Estimates, from a fitted model

Columns: ML-estimated bulk modulus B [GPa]; ML-estimated formation enthalpy [eV/atom]; ML-estimated Debye temperature [kelvin]; ML-estimated rigidity modulus [GPa]
Ti₇Co 112 -0.09 340 37.4
Sr₂SiP₂H₁₀O₁₁F₂ 40.9 -2.0 400 20.0
Ga6As 55 -0.09 270 33.3
Fe₄YAs₁₂ 123 -0.37 430 87
SnAsAu₅ 104 -0.03 140 17.8
Sc₁.₂Zr₀.₅F₂.₈ 70 -3.5 410 38.2
Tm0.65Ta0.35C0.99 (Fm-3m) 191 -0.72 450 124
PdZnPr 77 -0.69 200 22.0